Machine-learning estimates, not calculations

Calculations on Fddd TiSi2(010) on Fm-3m TbAs(100) with surrogate r2SCAN+rVV10 yield an ideal work of separation of 1.36 J/m².

Calculations on Rh(100)/Nb4O5(100) with surrogate r2SCAN+rVV10 yield an ideal work of separation of 4.62 J/m².

With surrogate r2SCAN+rVV10, we obtain for Pm-3m TbZn(111) on P63/mmc AuSn(0001) an ideal work of separation of 3.11 J/m².

With surrogate r2SCAN+rVV10, we obtain for F-43m CdTe(110) on I-42d AgInS2(110) an ideal work of separation of 0.43 J/m².

Calculations on Ir2Si(001)/tetragonal YSi2(101) with surrogate r2SCAN+rVV10 yield an ideal work of separation of 3.54 J/m².

With surrogate r2SCAN+rVV10, we obtain for Fd-3m YIr2(110) on Fd-3m Ca2Ta2O7(110) (remark: this method failed a lab check: work of separation) an ideal work of separation of 1.2 J/m².

Calculations on HfSi2(021)/InSe(0001) (P6_3/mmc) with surrogate r2SCAN+rVV10 (remark: this method failed a lab check: work of separation) yield an ideal work of separation of 0.29 J/m².

With surrogate r2SCAN+rVV10, we obtain for Pm-3m AuZn(110) on C2/m Zn2V2O7(110) (remark: this method failed a lab check: work of separation) an ideal work of separation of 0.83 J/m².

With surrogate r2SCAN+rVV10, we obtain for YNiBi(110)/ZnSnSb2(110) an ideal work of separation of 1.78 J/m².

With surrogate r2SCAN+rVV10, we obtain for R-3m Bi(0001) on Pmmn Cu3Ge(100) an ideal work of separation of 0.91 J/m².

With surrogate r2SCAN+rVV10, we obtain for Ni(100)/Cu2SiS3(010) (remark: this method failed a lab check: work of separation) an ideal work of separation of 2.82 J/m².

With surrogate r2SCAN+rVV10, we obtain for Sr(0001)/LiPb(11-20) an ideal work of separation of 1.18 J/m².

Calculations on AuSn4(001)/CaI2(0001) with surrogate r2SCAN+rVV10 (remark: this method failed a lab check: work of separation) yield an ideal work of separation of 0.2 J/m².

Calculations on ZrTe(10-10)/PdGa(100) with surrogate r2SCAN+rVV10 yield an ideal work of separation of 0.89 J/m².

With surrogate r2SCAN+rVV10, we obtain for Li(111)/PdCoO2(01-15) an ideal work of separation of 3.83 J/m².

Calculations on SrMg2As2(10-11)/CdBr2(0001) with surrogate r2SCAN+rVV10 yield an ideal work of separation of 0.25 J/m².

Calculations on I4/mcm W5Si3(101) on Cmc21 Si2N2O(110) with surrogate r2SCAN+rVV10 (remark: this method failed a lab check: work of separation) yield an ideal work of separation of 2.71 J/m².

Calculations on ScAs(100)/TiSi(001) with surrogate r2SCAN+rVV10 yield an ideal work of separation of 1.33 J/m².

Calculations on Sr(0001)/Re(0001) with surrogate r2SCAN+rVV10 yield an ideal work of separation of 2.32 J/m².

Calculations on Mo2C(101)/YPO4(100) with surrogate r2SCAN+rVV10 (remark: this method failed a lab check: work of separation) yield an ideal work of separation of 1.32 J/m².

With surrogate r2SCAN+rVV10, we obtain for ZrTe5(010)/Bi2O2Te(101) (remark: this method failed a lab check: work of separation) an ideal work of separation of 0.28 J/m².

Calculations on ScPdSb(100)/NbRuSb(110) with surrogate r2SCAN+rVV10 yield an ideal work of separation of 2.14 J/m².

Calculations on TaB(001)/ZnTiO3(0001) with surrogate r2SCAN+rVV10 (remark: this method failed a lab check: work of separation) yield an ideal work of separation of 2.35 J/m².

With surrogate r2SCAN+rVV10, we obtain for Pb(111)/ScNiSb(110) (remark: this method failed a lab check: work of separation) an ideal work of separation of 1.35 J/m².

With surrogate r2SCAN+rVV10, we obtain for PdGe(011)/Rh(111) an ideal work of separation of 3.23 J/m².

Calculations on Hf(10-10)/SrS2(100) with surrogate r2SCAN+rVV10 (remark: this method failed a lab check: work of separation) yield an ideal work of separation of 3.35 J/m².

With surrogate r2SCAN+rVV10, we obtain for NdHg(110)/Si(100) (remark: this method failed a lab check: work of separation) an ideal work of separation of 2.13 J/m².

With surrogate r2SCAN+rVV10, we obtain for Ca(100)/Hf3Si2(111) an ideal work of separation of 1.98 J/m².

With surrogate r2SCAN+rVV10, we obtain for PtCoO2(01-12)/PdP2O6(010) (remark: this method failed a lab check: work of separation) an ideal work of separation of 0.76 J/m².

With surrogate r2SCAN+rVV10, we obtain for NaCl(110) (rock salt type) covered by Sr(001) (remark: this method failed a lab check: a work of adhesion's change between two substrates) an ideal work of separation of 0.44 J/m².

With surrogate r2SCAN+rVV10, we obtain for ScSb(100)/SnSe(100) (Pnma) (remark: this method failed a lab check: work of separation) an ideal work of separation of 0.43 J/m².

With surrogate r2SCAN+rVV10, we obtain for Nb4AlC3(0001)/Pd3Te2(010) an ideal work of separation of 3.32 J/m².